Compound	Symmetry	Case	Method	Result
MgTa3OsRu3	Pmmm, orthorhombic	-	ML-r2SCAN	plasma energy ħω_p 3.5 eV
BaCu2Ge	P63/mmc, hexagonal	barium vacancy (V(Ba)) diffusion, path: the easiest	ML-r2SCAN on a learned potential's paths	diffusion energy barrier 0.7 eV
TaNiAs	Pnma, orthorhombic	Ta(i) migration, path: the easiest	ML-r2SCAN on a learned potential's paths	diffusion energy barrier 1.2 eV
Hf/Ga2AsSb (001)	-	-	ML-r2SCAN	interfacial energy σ -0.6 J/m²